ML-r2SCAN+rVV10 predicts that orthorhombic AlAsIr2S6 in Pnma has an elastic stiffness C66 of 52.2 GPa.
ML-DFT (r2SCAN) predicts that tetragonal Mg2TiRh intermetallic in P4mm has an elastic stiffness C66 of 50.8 GPa.
ML-DFT (r2SCAN) predicts that monoclinic BaCaAuSi3 (barium calcium gold silicide) in P21 has an elastic stiffness C66 of 39.1 GPa.
ML-DFT (r2SCAN) predicts that tetragonal Pd2Pt2Al intermetallic in I4/mmm has an elastic stiffness C66 of 61.6 GPa.
ML-DFT (r2SCAN) predicts that monoclinic Ca2Sn3Ir2P (calcium tin iridium phosphide) in Cm has an elastic stiffness C66 of 36.6 GPa.
ML-DFT (r2SCAN) predicts that triclinic AgZrO4 (silver zirconium oxide) in P-1 has an elastic stiffness C66 of 54.1 GPa.
ML-DFT (r2SCAN) predicts that tetragonal Sc3CaPd2 intermetallic in P4/mmm has an elastic stiffness C66 of 32.4 GPa.
ML-DFT (r2SCAN) gives CaAlNi in Imma an elastic stiffness C66 of 34.6 GPa.
ML-DFT (r2SCAN) gives orthorhombic LuAlSn intermetallic in Cmcm an elastic stiffness C66 of 56.9 GPa.
ML-r2SCAN+rVV10 gives monoclinic La4AsPSe2 in P2/m an elastic stiffness C66 of 42.5 GPa.
ML-r2SCAN+rVV10 predicts that triclinic Nb5GaNi6Sb4As2 in P1 has an elastic stiffness C66 of 74.8 GPa.
ML-DFT (r2SCAN) gives tetragonal LaIr2Si (lanthanum iridium silicide) in I41/amd an elastic stiffness C66 of 76.0 GPa.
ML-DFT (r2SCAN) gives tetragonal CsPd2Zn2 intermetallic in I4/mmm an elastic stiffness C66 of 16.7 GPa.
ML-DFT (r2SCAN) gives triclinic Na7Sc3O8 (sodium scandium oxide) in P-1 an elastic stiffness C66 of 37.7 GPa.
ML-DFT (r2SCAN) gives monoclinic Sc2Se2Te in C2/m an elastic stiffness C66 of 32.0 GPa.
ML-DFT (r2SCAN) predicts that tetragonal Ti2OBr in P4/mmm has an elastic stiffness C66 of 69.6 GPa.